Estimated by a model fitted to DFT

ML-r2SCAN+rVV10 predicts that P4132 Nb3Al2C(100) on R-3m BaSiF6(10-10) (remark: this method failed a lab check: work of separation) has an interfacial work of separation of 0.79 J/m². ML-r2SCAN+rVV10 predicts that P63/mmc NiSb(0001) on C2/m Ni3Sn4(20-1) has an interfacial work of separation of 2.91 J/m².